Rough figures, taken from calculations and perturbed at random

C [Fd-3m], B on C's site next to Mg on C's site / approximate hybrid DFT (HSE06) / (+/0) thermodynamic transition level above the valence band edge 1.11 eV
4H-SiC, F–P complex (F<sub>C</sub>–P<sub>C</sub>) / approximate hybrid DFT (HSE06) / E<sub>bind</sub> for F<sub>C</sub> (q = 0) + P<sub>C</sub> (q = +1) → (F<sub>C</sub>–P<sub>C</sub>) (q = +1) (energy cost of separating the pair) 0.75 eV
alpha-quartz SiO2 [P3221], As on Si's site next to a vacancy of Si / approximate hybrid DFT (HSE06) (remark: As_Si–v_Si(+1) may not be converged) / E<sub>bind</sub> for Fermi energy at the valence band edge (energy cost of separating the pair) 1.3 eV
garnet Y<sub>3</sub>Al<sub>5</sub>O<sub>12</sub>, migration of the C<sub>O</sub>–V<sub>O</sub> pair, charge state 0 / approximate DFT (r2SCAN) / migration barrier in all three dimensions 3.07 eV
ferroelectric orthorhombic HfO<sub>2</sub>, Ta–Zr complex (Ta<sub>Hf</sub>–Zr<sub>Hf</sub>) / approximate hybrid DFT (HSE06) / (0/-) thermodynamic transition level above the valence band edge 4.84 eV
zinc-blende ZnSe [F-43m, #216], vacancy–vacancy complex (V<sub>Se</sub>–V<sub>Zn</sub>) / approximate hybrid DFT (HSE06) / E<sub>bind</sub> for V<sub>Se</sub> (q = 0) + V<sub>Zn</sub> (q = -2) → (V<sub>Se</sub>–V<sub>Zn</sub>) (q = -2) (energy cost of separating the pair) 0.83 eV
anatase TiO2 [I41/amd], Y on Ti's site next to Y on Ti's site / approximate hybrid DFT (HSE06) (remark: the host may rearrange around Y_Ti–Y_Ti(+1)) / (+/0) thermodynamic transition level above the valence band edge 1.18 eV
zircon-type HfSiO<sub>4</sub>, diffusion of interstitial Zr, charge state +2 / approximate DFT (r2SCAN) / E<sub>m</sub> along [0 0 1] 0.05 eV
diamond-cubic Ge [Fd-3m], S on Ge's site next to Si on Ge's site / approximate hybrid DFT (HSE06) / E<sub>bind</sub> for neutral defects (energy cost of separating the pair) 0.77 eV
molybdenite (MoS<sub>2</sub>) [P6<sub>3</sub>/mmc, #194], F–F complex (F<sub>S</sub>–F<sub>S</sub>) / approximate hybrid DFT (HSE06) (remark: F_S–F_S(+2) has its parts in two layers) / (2+/+) thermodynamic transition level above the valence band edge -0.12 eV
tetragonal rutile SnO<sub>2</sub>, N–N complex (N<sub>O</sub>–N<sub>O</sub>) / approximate hybrid DFT (HSE06) / E<sub>bind</sub> for N<sub>O</sub> (q = 0) + N<sub>O</sub> (q = +3) → (N<sub>O</sub>–N<sub>O</sub>) (q = +3) (energy cost of separating the pair) 3.7 eV
α-Al2O3 [R-3c], La on Al's site next to Y on Al's site / approximate hybrid DFT (HSE06) / E<sub>bind</sub> for La<sub>Al</sub> (q = +1) + Y<sub>Al</sub> (q = 0) → (La<sub>Al</sub>–Y<sub>Al</sub>) (q = +1) (energy cost of separating the pair) 0.38 eV
Si-I, O–O complex (O<sub>i</sub>–O<sub>i</sub>) / approximate hybrid DFT (HSE06) / E<sub>bind</sub> for neutral defects (energy cost of separating the pair) 0.15 eV
ZrSiO<sub>4</sub> [I4<sub>1</sub>/amd, #141], vacancy–H complex (V<sub>Si</sub>–H<sub>i</sub>) / approximate hybrid DFT (HSE06) (remark: the host may rearrange around v_Si–H_i(+1); v_Si(0) can rearrange into a lower defect; the host may rearrange around v_Si(0); v_Si can rearrange into a lower defect) / E<sub>bind</sub> for Fermi energy at the valence band edge (energy cost of separating the pair) 2.21 eV
hexagonal La<sub>2</sub>O<sub>3</sub> [P-3m1, #164], Zr–vacancy complex (Zr<sub>La</sub>–V<sub>O</sub>) / approximate hybrid DFT (HSE06) / E<sub>bind</sub> for Fermi level at the host's own trapped hole's level (energy cost of separating the pair) 0.44 eV
2H-AlN, Si–N complex (Si<sub>Al</sub>–N<sub>i</sub>) / approximate hybrid DFT (HSE06) / E<sub>bind</sub> for Si<sub>Al</sub> (q = +1) + N<sub>i</sub> (q = +1) → (Si<sub>Al</sub>–N<sub>i</sub>) (q = +2) (energy cost of separating the pair) -0.39 eV
rutile GeO<sub>2</sub>, migration of the Ga<sub>Ge</sub>–V<sub>Ge</sub> pair, charge state -5 / approximate DFT (r2SCAN) (remark: The guest and the vacancy have formal charges of one sign, so they may repel, and be kept together only by the definition) / E<sub>m</sub> along [1 -1 0] 3.15 eV
rhombohedral perovskite LaAlO<sub>3</sub>, vacancy–H complex (V<sub>La</sub>–H<sub>i</sub>) / approximate hybrid DFT (HSE06) / E<sub>bind</sub> for V<sub>La</sub> (q = -3) + H<sub>i</sub> (q = +1) → (V<sub>La</sub>–H<sub>i</sub>) (q = -2) (energy cost of separating the pair) 1.59 eV
fcc Ag, migration of the Mg<sub>Ag</sub>–V<sub>Ag</sub> pair / approximate DFT (r2SCAN) / migration barrier in all three dimensions 0.04 eV
B3 AlAs, Te–vacancy complex (Te<sub>As</sub>–V<sub>As</sub>) / approximate hybrid DFT (HSE06) (remark: the host may rearrange around Te_As–v_As(-1); Te_As–v_As can rearrange into a lower defect) / E<sub>bind</sub> for Te<sub>As</sub> (q = +1) + V<sub>As</sub> (q = -1) + e⁻ → (Te<sub>As</sub>–V<sub>As</sub>) (q = -1) (energy cost of separating the pair) 1.04 eV
zinc-blende BN, diffusion of interstitial C, charge state 0 / approximate DFT (r2SCAN) / migration barrier in all three dimensions 1.58 eV
beta-Ga<sub>2</sub>O<sub>3</sub> [C2/m, #12], Si–vacancy complex (Si<sub>Ga</sub>–V<sub>Ga</sub>) / approximate hybrid DFT (HSE06) (remark: Si_Ga–v_Ga can rearrange into a lower defect; the host may rearrange around v_Ga(-2); v_Ga can rearrange into a lower defect) / E<sub>bind</sub> for Fermi energy at mid-gap (energy cost of separating the pair) 1.66 eV
cubic InP [F-43m, #216], Cd–Zn complex (Cd<sub>In</sub>–Zn<sub>In</sub>) / approximate hybrid DFT (HSE06) (remark: the host may rearrange around Cd_In–Zn_In(0); Cd_In–Zn_In(-1) may not be converged) / (0/-) thermodynamic transition level above the valence band edge -0.03 eV
bixbyite In2O3 [Ia-3], Zr on In's site next to a vacancy of O / approximate hybrid DFT (HSE06) / E<sub>bind</sub> for Zr<sub>In</sub> (q = +1) + V<sub>O</sub> (q = +1) + e⁻ → (Zr<sub>In</sub>–V<sub>O</sub>) (q = +1) (energy cost of separating the pair) -0.23 eV